1. amorphous Hf51Zr23La20Si6 oxide: ML-r²SCAN (remark: a learned potential made the glass) static dielectric constant 20
2. non-crystalline 89.5BaO–10.5La2O3 (mol%): ML-r²SCAN (remark: a learned potential made the glass) static dielectric constant 19
3. non-crystalline 73.9Y2O3–26.1SiO2 (mol%): ML-r²SCAN (remark: a learned potential made the glass) static dielectric constant 17
4. non-crystalline 30.2Al2O3–40.3ZrO2–13.7Y2O3–15.8HfO2 (mol%): ML-r²SCAN (remark: a learned potential made the glass) static dielectric constant 16
5. non-crystalline 51.8HfO2–35.2ZrO2–9.3TiO2–3.6Lu2O3 (mol%): ML-r²SCAN (remark: a learned potential made the glass) static dielectric constant 21
6. non-crystalline 77Al2O3–23SiO2 (mol%): ML-r²SCAN (remark: a learned potential made the glass) static dielectric constant 8
7. amorphous Si84Ba6B5Y5 oxynitride with 5% N: ML-r²SCAN (remark: a learned potential made the glass) static dielectric constant 5.2
8. non-crystalline 90.7ZrO2–9.3La2O3 (mol%): ML-r²SCAN (remark: a learned potential made the glass) static dielectric constant 24
9. amorphous Ge22Sb14Se49Te15: ML-r²SCAN (remark: a learned potential made the glass) static dielectric constant 16
10. amorphous Zn57Ge33As10 oxide: ML-r²SCAN (remark: a learned potential made the glass) static dielectric constant 11
11. non-crystalline 64TiO2–14.3La2O3–21.7PbO (mol%): ML-r²SCAN (remark: a learned potential made the glass) static dielectric constant 27
12. non-crystalline Ag51N22H27 (ρ = 2.262 g/cm³): ML-r²SCAN (remark: a learned potential made the glass) static dielectric constant 16